However they are worded, all statements below give machine-learned estimates of the named method's results, not calculations or measurements. Some random noise has been added.

At the ML-estimated DFT-r2SCAN level, the best-site segregation energy for one tantalum atom in an interstitial position at the YGa/silicon (111) interface (remark: an idealized interface) is -3.0 eV.
Going by ML-estimated DFT-r2SCAN, the dopant segregation energy for one titanium atom in an interstitial position sitting between the ScIn3 film and the silicon (100) surface (remark: an idealized interface) should be -1.50 eV.
Applied to the boron-on-Si substitution at the junction of thulium and SiGe (100) (remark: an idealized interface), ML-estimated DFT-r2SCAN gives the best-site segregation energy (interface minus semiconductor interior) as about -0.73 eV.
The interfacial segregation energy obtained with ML-estimated DFT-r2SCAN for antimony substituting for Ge at the buried interface of molybdenum disilicide (MoSi2 type)-covered germanium (100) (remark: an idealized interface) is -1.56 eV.
